A fitted model's guesses for possibly hypothetical materials (not calculations)

We ran ML-r2SCAN+U on Li1 Mg12 Ni4 O18 Tc1 (P4/nmm, no. 129) and found that its CBM effective mass is 4 m_0.
When Ga solute in Cu at 900 K is calculated with ML-r²SCAN, the free energy of grain boundary segregation is -0.2 eV.
We ran ML-r2SCAN+rVV10 on Na2CuAg2AsCl9 (P21/m) and found that its CBM effective mass is 9 m_0.
When H26 N34 (P-1, no. 2) is calculated with ML-r2SCAN+rVV10, the formation energy per atom is 0.0 eV per atom.
When the (212) face of Ca3 N5 Y3 (P-1, no. 2) is calculated with ML-r²SCAN, the ionization potential (IP) is 2.9 eV.
When Ga3 Ni1 Sn1 (I4mm, no. 107) is calculated with ML-r²SCAN, the B_0 is 87 GPa.
When amorphous Si0.37C0.63:H (46 at.% H, ρ = 2.037 g/cm³) is calculated with ML-r2SCAN+rVV10 (remark: a learned potential made the glass), the tensile modulus is 116 GPa.
When nitrogen on the tellurium site in Ag2 Hg1 Se2 Sn1 Te2 (C2, no. 5) is calculated with ML-HSE06 (remark: further charges may be stable), the acceptor level (-/0) above E_v is 0.1 eV.
When cubic perovskite potassium tantalate (110) on cubic zinc telluride (110), lattice match 2 is calculated with ML-r2SCAN+rVV10 with HSE06 band edges, the barrier height for holes going from KTaO3 to ZnTe is -3.2 eV.
We ran ML-r2SCAN+rVV10 on P4/mbm Hf3Ge2(111) on Fm-3m Cu(110), fit 3 (remark: this method failed a lab check) and found that its work of separation W_sep is 3.5 J/m2.
When Fr2KH3 (Immm) is calculated with ML-r²SCAN, the B_0 is 12 GPa.
When ordered InSb0.75P0.25 (I4mm, no. 107) is calculated with ML-r2SCAN+rVV10, the average linear thermal expansion coefficient at 300 K is 5 ppm/°C.